Estimates, from a fitted model

ML-estimated highest phonon frequency [meV]
Cs4MnSeF12 | 76.8
Cs2Mg2V2PbO10 | 112
Li2SnI4Cl2 | 41.8
Ce2SbN | 49.5
CsAgCoSe7 | 35.6
RbCr0.94Fe0.06F4 | 72.5
P0.02As0.98 | 37.5
Cs3Be2AgF8 | 103